Estimates, from a fitted model

# ML-estimated volume per atom [Å³]; ML-estimated bulk modulus [GPa]; ML-estimated Debye temperature [K]
LuGa2ClO4: 13.76 111 390
Rb2ZrO3 (rubidium zirconium oxide): 19.69 51 280
RbH2(BrO3)3: 14.86 17.7 230
KZn7Ge3B5O21: 11.78 94 450
Ag3H4O2F8 (space group C2/m, No. 12): 11.85 23.1 210
K2VH2N5O: 13.93 25.5 290
SrY2NiO5 (strontium yttrium nickel oxide): 13.00 138 420
Sr8Tm2Fe4O17 (strontium thulium iron oxide): 14.18 118 410
AgAs2 (silver arsenide): 20.9 65 210
PdC4H4N4O2 (space group C2/c): 11.83 11.4 240
Au2SnAs2 (gold tin arsenide): 21.0 80 180
NiInIr2: 14.56 231 260
Ba3KTaO6 (barium potassium tantalum oxide): 17.75 75 280
Ni4O3Cl2: 13.31 73 360
Nb4Nd9NaSe9O15: 17.75 88 300
CdAlF5 (cadmium aluminum fluoride): 12.41 70 380
MnGeIn: 18.36 61 260
K2B3SbSe0.4Te7.6: 30.5 16.7 140
LiSiAlNiO5: 9.51 152 750
B2Te2Se7Mo3Cl16: 26.4 13.7 160
Fe5Cu4BrO10 (space group P21/c, No. 14): 12.06 122 390
Yb6Ti4Co43 intermetallic: 13.08 147 350
Lu6SnPd2 intermetallic: 24.4 74 190
NH6PdC2OF3: 9.81 16.0 250
As7H12I2O: 17.27 11.1 160
Mn2Cu intermetallic: 13.38 100 400
Zn2P2H11C3Br2O8: 11.45 22.7 290
Rb2Ge3MgS8: 26.2 23.0 230
TbFe6Pb6: 19.14 82 230
Rb2YbSi4O10F: 15.22 62 400
TbSb2NO7: 13.28 112 380
La2.79Ba0.21AlO6 (lanthanum barium aluminum oxide): 15.73 121 400